Estimates, from a fitted model

ML-estimated maximum zone-centre phonon frequency [meV]:
BaMgSi<sub>2</sub>, 49.1
NaTm<sub>12</sub> (space group P6/mmm), 19.4
Fe2SeO6, 108
FeSc2S3.95Se0.05, 47.2
BaNbS3, 49.6
SnW<sub>0.75</sub>Mo<sub>0.25</sub>O<sub>4</sub>, 115
NiO1.9Se0.1, 86.8
BaLa<sub>4</sub>Al<sub>2</sub>CN<sub>8</sub>, 171
CeInSe<sub>2</sub>O, 52.1
CsHoCoAgTe<sub>4</sub>, 25.1
LiCSN (space group Pnma), 266
Lu<sub>2</sub>S<sub>3</sub>O<sub>12</sub>, 159
Ba<sub>8</sub>Sr(GaN<sub>2</sub>)<sub>6</sub>, 79.2
Zn0.87Cr2Cu0.13Se4, 37.6
K<sub>2</sub>AgAl<sub>0.99</sub>Ti<sub>0.01</sub>F<sub>6</sub>, 76.1
Ti6N1.5Y3.5, 58.1